Surrogate-model predictions for materials that may not exist (not simulated directly)

Pd$_{3}$Sc [Pm-3m], (111)-oriented surface; ML-RPBE; electron work function 4.3 eV